Co2Bi6Te2Rh in R-3m, neutral Bi vacancy, Bi-rich
functional: ML-r2SCAN meta-GGA
defect formation enthalpy ΔHf: 1.26 eV